Output of a DFT surrogate for materials that may not exist (not first-principles results)

formula; symmetry; theory; hole effective mass m_h* [m_0]
C12H12Te2O4As2; C2/c; ML-r2SCAN+rVV10; 2.64
Ca5Zr3F22; No. 98; ML-r²SCAN; 14.9
La3Bi5O12; No. 217; ML-r²SCAN; 7.4
La2Cu2O5; No. 15; ML-r²SCAN; 3.2
Y2CoGeO6; No. 14; ML-r2SCAN+U; 5.7
In9Si16Sb3Te18As16; No. 149; ML-r²SCAN; 0.59
Cs2Rb2Y2Te4Se3; No. 1; ML-r2SCAN+rVV10; 0.89
CeCoF6; No. 216; ML-r2SCAN+U; 21.0
BaAg2ZnF8; No. 2; ML-r²SCAN; 9.3
Ba2RuPdO6; No. 166; ML-r2SCAN+U; 3.9
Ta2Nb2ZnCuO12; No. 2; ML-r2SCAN+U; 7.5
La5Al2In10Ga3S30; Pnnm; ML-r2SCAN+rVV10; 2.82